Calculated results with some random noise added

| formula | case | method | migration barrier (in all three dimensions) [eV] |
|---|---|---|---|
| Al2O3 | interstitial Ni atom, q = 0, corundum | approximate r2SCAN | 1.93 |